Neural-network predictions for materials that may not exist:

orthorhombic Ti2BN (space group Cmcm, #63) by ML-PBEsol → room-temperature resistivity 25.6 μΩ·cm
TiO2(N2O4) (space group P-1) by ML-r2SCAN+U → estimated bandgap energy 2.53 eV
hexagonal Au2Mg3Ga2 (space group P63/mmc, #194) by ML-HSE06 → estimated bandgap energy 0.00 eV
Cs10P2S8BrCl3 (space group Cm), (130) surface by ML-r2SCAN → specific surface energy 0.17 J/m²
amorphous Zr89Si11 oxide by ML-r2SCAN (remark: a learned potential made the glass) → static dielectric constant 21.4
Al0.125Ga0.875As/Al0.5Ga0.5As0.75P0.25 on GaAs(001) by ML-HSE06 with spin–orbit coupling (remark: this method failed a lab check) → conduction band offset of Al0.5Ga0.5As0.75P0.25 with respect to Al0.125Ga0.875As 0.15 eV
film of monoclinic NbAs2(20-1) on cubic GaSb(100) by ML-r2SCAN+rVV10 with HSE06 band edges (remark: this method failed a lab check) → Schottky barrier height for electrons 0.63 eV
HgZnSe2 (space group Pmn21) by ML-r2SCAN → electron band mass 0.061 m0
a-Ta0.8Pr0.2O2.3/4H-SiC heterojunction by ML-r2SCAN with hybrid band edges (remark: a learned potential made the glass; this method failed a lab check; 4f levels left out) → ΔE_c (Ta0.8Pr0.2O2.3 minus 4H-SiC) 0.36 eV
hexagonal SrWSiN4 (space group P63, #173), temperature: 300 by ML-r2SCAN → κ_L (avg., isotopically pure, 300 K, r2SCAN-BTE) 1.39 W/(m K)
β-Al0.5In0.25Ga1.25O3/β-Al1.25Ga0.75O3 on β-Al2O3(−201) by an ML model of a dielectric-dependent hybrid with spin–orbit coupling (remark: this method failed a lab check) → valence band offset of β-Al0.5In0.25Ga1.25O3 with respect to β-Al1.25Ga0.75O3 0.55 eV
monolayer Sb2Te3/Fe(100) interface by ML-r2SCAN+rVV10 with HSE06 band edges (remark: this method failed a lab check) → Schottky barrier height for electrons -0.22 eV